Estimates for ideal, clean interfaces

With ML-r2SCAN+rVV10, we obtain for P-421c Pd4S(100) on P63/mmc Na3P(0001) (remark: this method failed a lab check: work of separation) a work of separation of 1.7 J/m².
With ML-r2SCAN+rVV10, we obtain for CuZn(110) on an Y2Si2O7(111) substrate (remark: this method failed a lab check: a work of adhesion's change between two substrates) a work of separation of 0.8 J/m².
With ML-r2SCAN+rVV10, we obtain for hexagonal Zr(0001) on tetragonal TiAl3(101) a work of separation of 3.3 J/m².
With ML-r2SCAN+rVV10, we obtain for hexagonal CdS(11-20) on triclinic Ca2V2O7(100) a work of separation of 0.7 J/m².
With ML-r2SCAN+rVV10, we obtain for cubic MgAl2O4(110) on rhombohedral RbDyO2(10-11) a work of separation of 1.4 J/m².
With ML-r2SCAN+rVV10, we obtain for Fe2P-type Pd2Si(0001) on trigonal Ge2Sb2Te5(0001) (remark: this method failed a lab check: work of separation) a work of separation of 1 J/m².
Calculations on monoclinic Ir4Si5(10-1) on hexagonal HfB2(0001) with ML-r2SCAN+rVV10 yield a work of separation of 4.7 J/m².
Calculations on tetragonal Zr3Te(110) on tetragonal Pt2Si(112) with ML-r2SCAN+rVV10 yield a work of separation of 4.5 J/m².
With ML-r2SCAN+rVV10, we obtain for hexagonal TaS2(0001) on D03 Fe3Si(100) a work of separation of 2.6 J/m².
With ML-r2SCAN+rVV10, we obtain for orthorhombic PdSi(101) on orthorhombic Ca2SnO4(010) (remark: this method failed a lab check: work of separation) a work of separation of 1.5 J/m².
Calculations on Pb(111) on a NiSi(111) substrate with ML-r2SCAN+rVV10 (remark: this method has passed no lab check, and failed one on pairs that react) yield a work of separation of 1.5 J/m².
With ML-r2SCAN+rVV10, we obtain for cubic TiIr3(110) on cubic GeTe(100) (remark: this method failed a lab check: work of separation) a work of separation of 3.2 J/m².
With ML-r2SCAN+rVV10, we obtain for orthorhombic Pd3B(001) on face-centered cubic Au(111) a work of separation of 2.5 J/m².
Calculations on β-Co(100) on orthorhombic Sr2SnS4(010) with ML-r2SCAN+rVV10 (remark: this method failed a lab check: work of separation) yield a work of separation of 1.4 J/m².
Calculations on 3C-Ag(100) on rhombohedral AlF3(10-14) with ML-r2SCAN+rVV10 (remark: this method failed a lab check: work of separation) yield a work of separation of 0.4 J/m².
Calculations on fcc Cu(100) on zinc-blende BN(100) with ML-r2SCAN+rVV10 (remark: this method failed a lab check: work of separation) yield a work of separation of 2.4 J/m².
Calculations on I-4 Ni3P(100) on Pca21 PtGeSe(010) with ML-r2SCAN+rVV10 (remark: this method failed a lab check: work of separation) yield a work of separation of 1.9 J/m².
Calculations on orthorhombic Ag3PS4(100) on rhombohedral BaSiF6(11-20) with ML-r2SCAN+rVV10 yield a work of separation of 0.2 J/m².
With ML-r2SCAN+rVV10, we obtain for cubic HfB12(111) on orthorhombic BaCO3(100) (remark: this method failed a lab check: work of separation) a work of separation of 1 J/m².
With ML-r2SCAN+rVV10, we obtain for rhombohedral LaCuO2(01-12) on orthorhombic Cu2CdGeS4(010) a work of separation of 0.7 J/m².
Calculations on hexagonal Ru2B3(10-12) on cubic Yb(111) with ML-r2SCAN+rVV10 yield a work of separation of 3.2 J/m².
Calculations on Na(110) on S-ended Ti2SC(0001) (211 MAX structure) with ML-r2SCAN+rVV10 (remark: this method has passed no lab check, and failed one on pairs that react) yield a work of separation of 1.7 J/m².
Calculations on R-3m Bi2Se3(0001) on I-42d CuGaS2(110) with ML-r2SCAN+rVV10 yield a work of separation of 0.3 J/m².
With ML-r2SCAN+rVV10, we obtain for B32 LiGa(110) on AlB2-type ThNi2(0001) a work of separation of 2.8 J/m².
With ML-r2SCAN+rVV10, we obtain for Pnma IrSi(101) on Cmcm CaAg(001) a work of separation of 2.4 J/m².
With ML-r2SCAN+rVV10, we obtain for cubic LiCl(100) on half-Heusler ZrCoBi(100) a work of separation of 0.6 J/m².
Calculations on orthorhombic CuTe(001) on cubic BaO(100) with ML-r2SCAN+rVV10 (remark: this method failed a lab check: work of separation) yield a work of separation of 0.3 J/m².
Calculations on cubic FeCo(110) on cubic OsSi(110) with ML-r2SCAN+rVV10 (remark: this method failed a lab check: work of separation) yield a work of separation of 4.3 J/m².
With ML-r2SCAN+rVV10, we obtain for cubic YPt3(110) on orthorhombic ScAlN2(010) [wurtzite (10-10)] (remark: this method failed a lab check: work of separation) a work of separation of 2.7 J/m².
With ML-r2SCAN+rVV10, we obtain for tetragonal ZnF2(110) on cubic CdS(110) a work of separation of 0.4 J/m².
With ML-r2SCAN+rVV10, we obtain for R-3m KSmS2(0001) on Immm Rb2PtS2(011) a work of separation of 0.5 J/m².
With ML-r2SCAN+rVV10, we obtain for cubic Cu3NbSe4(100) on tetragonal Cu2CdGeSe4(001) a work of separation of 0.8 J/m².